Estimates for ideal, clean interfaces

formula & functional & remark & interfacial work of separation [J m⁻²] \\
\hline
Cmcm LaRh (010)/I4/mmm Ba$_{2}$SnO$_{4}$ (001) stack & ML-predicted r²SCAN+rVV10 & this method failed a lab check: work of separation & 1.55 \\
Fd-3m LaPt2(110) on Fd-3m La2Zr2O7(110) & ML-predicted r²SCAN+rVV10 & this method failed a lab check: work of separation & 1.22 \\
Pm-3n Nb3Sn(100) on P2/c ScTaO4(110) & ML-predicted r²SCAN+rVV10 & this method failed a lab check: work of separation & 1.53 \\
Im-3m W (110)/Pnma ZrGe (110) stack & ML-predicted r²SCAN+rVV10 & - & 3.78 \\
Be (0001)/La$_{2}$SiO$_{5}$ (−101) stack & ML-predicted r²SCAN+rVV10 & this method failed a lab check: a work of adhesion's change between two substrates & 0.99 \\
Fm-3m Al(110) on Pmmn Cu3Sn(001) & ML-predicted r²SCAN+rVV10 & - & 1.78 \\
Pm-3m TiRu (110)/F-43m ScPtSb (110) stack & ML-predicted r²SCAN+rVV10 & this method failed a lab check: work of separation & 3.81 \\
Pm-3n W (110)/Pnma BaI$_{2}$ (100) stack & ML-predicted r²SCAN+rVV10 & this method failed a lab check: work of separation & 0.88 \\
R-3m PdCoO$_{2}$ (0001)/P2$_{1}$/m V$_{2}$O$_{5}$ (001) stack & ML-predicted r²SCAN+rVV10 & this method failed a lab check: work of separation & 1.45 \\
Fm-3m Fe$_{3}$Al (111)/Fd-3m LuIr$_{2}$ (111) stack & ML-predicted r²SCAN+rVV10 & - & 4.29 \\
Pm-3m Ni3Si(100) on P4/mmm Ba2Nb5O9(001) & ML-predicted r²SCAN+rVV10 & - & 1.91 \\
P-31m CaSb$_{2}$O$_{6}$ (11-20)/Pna2$_{1}$ BeSiN$_{2}$ (010) stack & ML-predicted r²SCAN+rVV10 & - & 3.18 \\
In(101) on MgAl2O4(001) (spinel structure) & ML-predicted r²SCAN+rVV10 & this method failed a lab check: a work of adhesion's change between two substrates & 0.43 \\
Pnnm Pd$_{2}$B (101)/F-43m SiC (110) stack & ML-predicted r²SCAN+rVV10 & this method failed a lab check: work of separation & 2.54 \\
Fm-3m Al (100)/Pm-3m RuAl (110) stack & ML-predicted r²SCAN+rVV10 & - & 4.18 \\
Im-3m Li (111)/P6/mmm ThNi$_{2}$ (0001) stack & ML-predicted r²SCAN+rVV10 & - & 2.44 \\
Fd-3m LaRh$_{2}$ (111)/P2$_{1}$2$_{1}$2$_{1}$ BaSiO$_{3}$ (001) stack & ML-predicted r²SCAN+rVV10 & this method failed a lab check: work of separation & 1.1 \\
P2$_{1}$/c TlAsS$_{2}$ (001)/Fddd SrN$_{6}$ (001) stack & ML-predicted r²SCAN+rVV10 & - & 0.29 \\
Pm-3n Nb3Te(100) on Pnma NiGe(001) & ML-predicted r²SCAN+rVV10 & - & 3.44 \\
Fd-3m Ti$_{2}$C (100)/R-3m CuCrO$_{2}$ (1-102) stack & ML-predicted r²SCAN+rVV10 & this method failed a lab check: work of separation & 2.63 \\
Fd-3m YIr$_{2}$ (111)/I4/mmm Gd$_{2}$BiO$_{2}$ (001) stack & ML-predicted r²SCAN+rVV10 & - & 2.91 \\
P4/mmm FePd (101)/P6$_{3}$mc CdS (10-10) stack & ML-predicted r²SCAN+rVV10 & this method failed a lab check: work of separation & 1.35 \\
P6/mmm LaZn$_{5}$ (11-21)/Im-3m Li (100) stack & ML-predicted r²SCAN+rVV10 & - & 1.63 \\
Mg (0001)/TaN-ended Ta$_{2}$N (11−21) stack & ML-predicted r²SCAN+rVV10 & this method has passed no lab check, and failed one on pairs that react & 2.54 \\